# Values estimated by a neural network for known or invented materials

At the ML-r2SCAN+rVV10 with HSE06 band edges level, AgI(111)A [F$\bar{4}$3m] covered by SnS$_2$(0001) [P$\bar{3}$m1], coincidence cell 2 shows a valence offset (film less substrate) of -1.6 eV.